Surrogate-model predictions

film of cubic LiZn(111) on cubic Ag(110) | surrogate r2SCAN+rVV10 | work of interfacial separation 1.82 J/m²
film of hexagonal Co(10-10) on hexagonal Ni₃N(11-21) | surrogate r2SCAN+rVV10 | work of interfacial separation 3.86 J/m²
film of cubic TaN(100) on cubic KZnF₃(100) | surrogate r2SCAN+rVV10 (remark: this method failed a lab check: work of separation) | work of interfacial separation 1.46 J/m²
film of trigonal Pd₃P₂S₈(0001) on trigonal Er₂O₂Se(0001) | surrogate r2SCAN+rVV10 | work of interfacial separation 0.24 J/m²
RuAl(110) on a zircon-structured YVO₄(100) substrate | surrogate r2SCAN+rVV10 (remark: this method failed a lab check: a work of adhesion's change between two substrates) | work of separation (WoS) 0.95 J/m²
P4/mmm PdHg(110) on F-43m GaP(110) | surrogate r2SCAN+rVV10 (remark: this method failed a lab check: work of separation) | work of interfacial separation 1.21 J/m²
film of cubic La(100) on tetragonal TaO₂(100) | surrogate r2SCAN+rVV10 | work of interfacial separation 1.66 J/m²
film of tetragonal Ti₄O₅(101) on monoclinic Ta₂Se₃(10-1) | surrogate r2SCAN+rVV10 | work of interfacial separation 1.76 J/m²
film of orthorhombic ZrPtGe(100) on cubic Si(100) | surrogate r2SCAN+rVV10 (remark: this method failed a lab check: work of separation) | work of interfacial separation 4.2 J/m²
film of rhombohedral CaSnO₃(01-12) on monoclinic Sr₂B₂O₅(100) | surrogate r2SCAN+rVV10 | work of interfacial separation 0.93 J/m²
film of cubic YZn(100) on cubic HoHg(111) | surrogate r2SCAN+rVV10 | work of interfacial separation 2.52 J/m²
Fm-3m LiBr(110) on F-43m ScAuSn(110) | surrogate r2SCAN+rVV10 | work of interfacial separation 0.58 J/m²
film of cubic ErSb(100) on tetragonal Cu₂CdSnTe₄(101) | surrogate r2SCAN+rVV10 (remark: this method failed a lab check: work of separation) | work of interfacial separation 0.75 J/m²
CuZn(110) on a thortveitite-structured Y₂Si₂O₇(111) substrate | surrogate r2SCAN+rVV10 (remark: this method failed a lab check: a work of adhesion's change between two substrates) | work of separation (WoS) 0.76 J/m²
film of cubic LaMg(100) on tetragonal V₈N(110) | surrogate r2SCAN+rVV10 | work of interfacial separation 2.71 J/m²
film of cubic HfO₂(110) on cubic GeTe(110) | surrogate r2SCAN+rVV10 | work of interfacial separation 0.8 J/m²
film of tetragonal GeO₂(110) on orthorhombic Zn₂SnO₄(001) [spinel (100)] | surrogate r2SCAN+rVV10 | work of interfacial separation 1.4 J/m²
film of orthorhombic V₂C(110) on hexagonal WC(11-20) | surrogate r2SCAN+rVV10 | work of interfacial separation 5.13 J/m²
film of orthorhombic TiSi(001) on cubic Cs(110) | surrogate r2SCAN+rVV10 | work of interfacial separation 0.76 J/m²
Al(111) on Ni2Si(210) (Co2Si structure) | surrogate r2SCAN+rVV10 (remark: this method has passed no lab check, and failed one on pairs that react) | work of separation (WoS) 2.98 J/m²
P213 RhSi(111) on Pm-3m TiRe(111) | surrogate r2SCAN+rVV10 | work of interfacial separation 4.99 J/m²
film of hexagonal Tm(10-10) on cubic ThSe(100) | surrogate r2SCAN+rVV10 | work of interfacial separation 1.6 J/m²
film of cubic TmAu(110) on hexagonal NbN(10-10) | surrogate r2SCAN+rVV10 | work of interfacial separation 2.62 J/m²
Pm-3m Cu3Au(110) on P4/mmm FePt(100) | surrogate r2SCAN+rVV10 | work of interfacial separation 4.26 J/m²